Estimated by a model fitted to DFT

## HfZrO4 in Pc, Si on Hf's site next to Zn on Hf's site, an ordered alloy
ML-predicted HSE06 results
remark: shallow levels aren't counted
+2/+1 level, VBM-referenced: 0.39 eV

## α-quartz SiO2, N_i defect with P on the Si sublattice as its nearest neighbour
ML-HSE06 results
energy lowering upon pairing, P_Si(+1) + N_i(-1) → P_Si–N_i(0): 2.11 eV

## β-Si3N4, one O atom in place of a host N atom adjacent to Sc occupying one Si site
estimated HSE06 results
association energy for O_N(-1) + Sc_Si(-1) → O_N–Sc_Si(-2): 0.08 eV

## rock-salt MgO, +1 state of Cl(O) diffusing via V(O)
ML-estimated r2SCAN results
long-range migration barrier: 4.73 eV

## theta-Al2O3, 1NN complex of a single Se atom replacing O with S at a site normally held by O
ML-HSE06 results
remark: shallow levels aren't counted
transition level above valence band (+4/+3): 0.15 eV

## bixbyite In2O3, complex of substitutional calcium on the indium sublattice and titanium on the indium site
ML-predicted HSE06 results
charge-conserving binding energy for Ca_In(-1) + Ti_In(+1) → Ca_In–Ti_In(0): 0.57 eV

## bixbyite Y2O3, diffusing Ga interstitials with charge -1
estimated r2SCAN results
migration barrier: 1.03 eV

## wurtzite GaN, Y_Ga-N_i pair
ML-predicted HSE06 results
remark: shallow levels aren't counted
transition level below conduction band (+2/+1): 2.74 eV

## cubic diamond (C), Mg_C-Fe_i complex
estimated HSE06 results
pair binding energy at total charge +1: 3.9 eV

## bulk hexagonal BN, nearest-neighbour pair of the P-on-N substitution and the H_i defect
ML-predicted HSE06 results
binding energy (positive if they attract) (P_N(0) + H_i(+1) → P_N–H_i(+1)): 1.05 eV

## cubic Sc2O3 in Ia-3, antimony substituting for scandium next to tantalum substituting for scandium
estimated HSE06 results
remark: shallow levels aren't counted
+1/0 thermodynamic level below the CBM: 1.26 eV

## zinc-blende GaP, 1NN complex of Si at a site normally held by Ga with an interstitial Co atom
estimated HSE06 results
binding energy of the pair in charge state +1: 0.1 eV

## monoclinic ZrO2, W_Zr substitutional defect directly beside substitutional Y on the Zr site
ML-HSE06 results
binding energy (positive if they attract) (W_Zr(+1) + Y_Zr(-1) → W_Zr–Y_Zr(0)): 0.34 eV

## Nb in Im-3m, vacancy-mediated Fe diffusion, bcc, on Nb's site, paired with a vacancy of Nb
surrogate r2SCAN results
kinetic barrier to long-range diffusion: 1.14 eV

## ferroelectric orthorhombic HfO2, tantalum replacing a hafnium atom beside substitutional beryllium on the hafnium sublattice
ML-estimated HSE06 results
remark: shallow levels aren't counted
ε(-6/-7) above the valence band maximum: 5.94 eV

## 4H-SiC, complex of Be at a C site and a Ta_C substitution
ML-HSE06 results
pair binding energy at total charge +1: 1.58 eV

## silicon, Au at a site normally held by Si with one Mo atom in place of a host Si atom as its nearest neighbour
ML-estimated HSE06 results
defect-pair binding energy for Au_Si(-1) + Mo_Si(0) → Au_Si–Mo_Si(-1): 1.52 eV

## hexagonal La2O3 in P-3m1, Na_La-Cu_i pair
surrogate HSE06 results
remark: shallow levels aren't counted
energy of the -1/-3 transition below the conduction band bottom: 0.44 eV

## zinc-blende GaAs in F-43m, complex of substitutional Y on the Ga sublattice and a vacant As site
ML-estimated HSE06 results
fixed-charge binding energy (q = +1): 0.79 eV

## beta-Ga2O3 in C2/m, nearest-neighbour configuration of Mo occupying one Ga site and the C_Ga substitutional defect
ML-predicted HSE06 results
binding energy of the +4 complex: -0.04 eV

## zinc-blende InP, complex of Ni at an interstitial site and N substituting for P at nearest-neighbour separation
ML-predicted HSE06 results
remark: shallow levels aren't counted
ε(+2/+1) measured down from the conduction band edge: 1.17 eV

## diamond-cubic Ge in Fd-3m, extra N atom between lattice sites immediately neighbouring interstitial O
ML-HSE06 results
binding energy of the 0 complex: 1.01 eV

## MoS2, mobile interstitial Si [+4], bulk 2H
ML-predicted r2SCAN results
activation energy for migration: 1.6 eV

## ZnSe in F-43m, Mn migration by the interstitial mechanism, zinc-blende, charge +2
ML-estimated r2SCAN results
migration barrier: 0.54 eV

## rhombohedral LaAlO3, interstitial As atom, q = -1
ML-estimated r2SCAN results
migration barrier: 1.04 eV

## wurtzite ZnO in P63mc, extra Zn atom between lattice sites directly beside Li at an interstitial site
ML-HSE06 results
fixed-charge binding energy for Li_i(+1) + Zn_i(+2) + 2 e⁻ → Li_i–Zn_i(+1): -0.32 eV

## wurtzite AlN, nearest-neighbour configuration of a single N atom replacing Al and the Na interstitial
surrogate HSE06 results
remark: shallow levels aren't counted
(0/-1) level measured from the valence band maximum: 3.09 eV

## zinc-blende AlAs, As monovacancy next to an interstitial N atom
estimated HSE06 results
equilibrium binding energy at mid-gap: 2.34 eV

## cuprite Cu2O, Br in interstitial configuration carrying total charge -1
ML-predicted HSE06 results
migration barrier: 0.25 eV